ML-r2SCAN gives Cl6NNa3O3Si [No. 194] a distance to the next conduction band of 0.04 eV. ML-r2SCAN predicts that F5HoMg [No. 20] has a vibrational free energy (100 K) of 52.0 meV/atom. ML-r2SCAN predicts that B2Cu3O9S [No. 9] has a largest atomic moment of 0.69 μB. ML-r²SCAN+rVV10 gives Cl27Lu2Rb9Y4 [No. 47] (for T = 300 K) a median lifetime (heat carriers) of 3.50 ps. ML-r2SCAN gives Co2Fe2Pr [No. 70] a vibrational free energy (50 K) of 29.6 meV/atom. ML-r2SCAN gives CaLa2Mg4 [No. 71] a reflectance (450 nm) of 60.9 %. ML-HSE06 gives Cs4STe [No. 123] a predicted band gap with spin-orbit coupling of 2.44 eV. ML-r2SCAN gives CuBe [Pm-3m] an elastic constant (C44) of 130.2 GPa. ML-HSE06 gives O12Rh2Te3 [No. 148] a birefringence of 0.064. ML-DD-RSH-CAM predicts that La on Br's site in Na2MgBr4 [Cmmm] (remark: further charges may be stable) has a transition level below conduction band (0/-1) of 1.40 eV. ML-r2SCAN gives Co5P3Sr [No. 63] a volume of 13.1 Å³ per atom. ML-r²SCAN+rVV10, against HSE06's band edges gives Si replacing C in AcCClN2 [No. 11] a defect's deepest level, from the nearer band edge of 1.75 eV. ML-r2SCAN gives Y42Al7Co14Pd10 [I4/m] a reflectance (dip in reflectance) of 48.2 %. ML-r²SCAN+rVV10 gives Na19.4Si18.1Hf5.6O57 glass (remark: a learned potential made the glass) a mean coordination of the cations of 4.78. ML-HSE06 predicts that FKSeSr(101) [No. 129] (from the bulk band edges) has an electron affinity of 0.81 eV. ML-r²SCAN+rVV10 predicts that P4/nmm CuMnAs(001) on I-42d CuGaSe2(110) has a shortest distance across of 2.38 Å. ML-r2SCAN predicts that TaAgIrPd [Pmmm] has an interband ε2 (1.25 eV) of 24.5. ML-r²SCAN+SOC gives Bi2S11Sr4TeY2Zr [No. 2] a conduction spin splitting of 0.0 meV. ML-r2SCAN predicts that InLaF6 [Fm-3m] has a predicted least direct gap slope with log volume of -6.61 eV. ML-r²SCAN shifted to the HSE06 gap predicts that CsHO5Si2 [No. 33] has a refractive index at 589 nm of 1.54. ML-r²SCAN+rVV10 with HSE06 band edges predicts that Sn replacing Bi in Bi2SSe2 [No. 62] (at the allowed chemical potentials that minimize its formation energy) (remark: further charges may be stable) has a formation energy with Fermi level at valence band top (charge 0) of 0.77 eV. ML-r2SCAN gives C2CdCs2O6 [No. 166] a distance to the next valence band of 0.050 eV. ML-r2SCAN gives La3MgAl4 [Pmmn] an interband ε2 (3 eV) of 12.2. ML-HSE06 gives CoCu12O17Rb14Ta [No. 2] a birefringence of 0.052.